## Sr3SiO5(110) on top of α-W(110)
ML-r2SCAN+rVV10 results
remark: this method failed a lab check
work of separation: 1.5 J/m²

## TiN(100) on top of ScNi2(100)
ML-r2SCAN+rVV10 results
remark: this method failed a lab check
work of separation: 2.6 J/m²

## trigonal La2O3(0001) on top of WS2(0001)
ML-r2SCAN+rVV10 results
remark: this method failed a lab check
work of separation: 0.4 J/m²

## In(101) on top of SiC2N4(110)
ML-r2SCAN+rVV10 results
remark: this method failed a lab check
work of separation: 0.4 J/m²